Estimated by a model fitted to DFT

- Hf0.5Zr0.5O2 in hafnia's polar orthorhombic form, with Hf and Zr in alternate (001) planes, In substituting for Hf as a nearest neighbour of one La atom in place of a host Hf atom: surrogate HSE06 neutral complex dissociation energy 0.93 eV
- 4H-SiC, Sc-on-Si substitution paired with the O interstitial at nearest-neighbour distance: ML-estimated HSE06 binding energy when E_F lies at the valence band's top 1.5 eV